Neural-network predictions for possibly hypothetical materials

* Ba2RaSi3O9 [P1], H incorporated on the O sublattice (H_O), at the allowed chemical potentials that minimize its formation energy: ML-r2SCAN with HSE06 band edges (remark: further charges may be stable) formation energy with the Fermi level at midgap 1.08 eV
* a-Te-Al-Ca-O (cation ratio Te:Al:Ca = 43:38:19): ML-r2SCAN+rVV10 (remark: a learned potential made the glass) energy of formation ΔEf -2.23 eV/atom